Machine-learning estimates, not calculations

ZnSe, N(Se)-Si(Zn); ML-estimated HSE (remark: shallow levels aren't counted); (+/−) charge transition level below the CBM 0.05 eV
wurtzite AlN [P63mc], O on N's site next to Sn on Al's site; surrogate HSE; E_b for Fermi energy at mid-gap (> 0 is attractive) -0.88 eV
Ga2O3 [C2/m], Br migration by the vacancy mechanism, β-phase, on O's site, paired with a vacancy of O, charge +1; ML-estimated HSE; migration barrier 3.73 eV
β-Si3N4, P(Si)-Zn(Si); estimated HSE; E_b for Fermi energy at mid-gap (> 0 is attractive) 1.48 eV
m-HfO2, Al(Hf)-Sr(Hf); surrogate HSE; E_b for Al(Hf)′ + Sr(Hf)′′ ⇌ (Al(Hf)–Sr(Hf))′′′ (> 0 is attractive) 0.22 eV
alpha-quartz GeO2 [P3121], Mg on Ge's site next to Na on Ge's site; surrogate HSE (remark: shallow levels aren't counted); (−/2−) charge transition level above the VBM 3.51 eV
alpha-quartz SiO2, C(i)-O(i); estimated HSE (remark: shallow levels aren't counted); (+/0) charge transition level above the VBM 2.72 eV
sapphire (Al2O3), beryllium replacing aluminum neighboring interstitial vanadium; surrogate HSE (remark: shallow levels aren't counted); (−/2−) charge transition level below the CBM 0.39 eV
monoclinic ZrO2, Ga(O)-V(Zr); ML-HSE; E_b for Ga(O)^{•} + V(Zr)′′′′ ⇌ (Ga(O)–V(Zr))′′′ (> 0 is attractive) 3.46 eV
monoclinic ordered Hf0.5Zr0.5O2 [Pc, #7], diffusion of interstitial nitrogen, ordered ferroelectric, q = +5; ML-estimated HSE; migration barrier 1.31 eV
orthorhombic Si2N2O [Cmc21, #36], diffusion of interstitial gallium, orthorhombic, q = -1; ML-predicted r²SCAN; migration barrier 0.81 eV
4H-SiC, Cd(Si)-N(i); surrogate HSE (remark: shallow levels aren't counted); (+/0) charge transition level below the CBM 2.75 eV
YF3 [Pnma], Bi migration by the interstitial mechanism, orthorhombic, charge +5; ML-estimated r²SCAN; migration barrier 2.38 eV
cubic diamond (C), B(C)-H(i); ML-estimated HSE (remark: shallow levels aren't counted); (−/2−) charge transition level above the VBM 5.05 eV
tetragonal TiO2 [P42/mnm, #136], diffusion of interstitial gallium, rutile, q = +1; ML-estimated r²SCAN; migration barrier 0.83 eV
2H-WSe2, Ga(W)-N(i); ML-predicted HSE; E_b for Ga(W)′′ + N(i)^{×} ⇌ (Ga(W)–N(i))′′ (> 0 is attractive) 1.19 eV
CdTe, vacancy-mediated nitrogen diffusion on the tellurium sublattice, q = -1; ML-predicted HSE; migration barrier 1.93 eV
Si, C(Si)-Pd(Si); estimated HSE; E_b for C(Si)^{×} + Pd(Si)′ ⇌ (C(Si)–Pd(Si))′ (> 0 is attractive) 0.52 eV
wurtzite BeO, Cu(Be)-Li(Be); estimated HSE (remark: shallow levels aren't counted); (0/−) charge transition level above the VBM 1.78 eV
zinc-blende BN, Mg(B)-Ti(B); surrogate HSE (remark: shallow levels aren't counted); (−/2−) charge transition level above the VBM 5.72 eV
hexagonal La2O3 [P-3m1, #164], Sn(La)-N(i); surrogate HSE (remark: shallow levels aren't counted); (2−/4−) charge transition level above the VBM 5.03 eV
zinc-blende SiGe [F-43m], Cr on Ge's site next to interstitial N, an ordered alloy; ML-HSE (remark: shallow levels aren't counted); (+/0) charge transition level below the CBM 0.58 eV
cubic In2O3 [Ia-3, #206], diffusion of interstitial hydrogen, bixbyite, q = -1; ML-estimated r²SCAN; migration barrier 1.43 eV
GaN, diffusion of interstitial zirconium, q = +4; ML-estimated r²SCAN; migration barrier 1.68 eV
tetragonal SrTiO3 [I4/mcm], C on O's site next to Zr on Ti's site; ML-HSE; E_b for neutral defects (> 0 is attractive) -0.14 eV
AlAs, Hf(Al)-Se(As); ML-estimated HSE (remark: shallow levels aren't counted); (+/0) charge transition level above the VBM 1.84 eV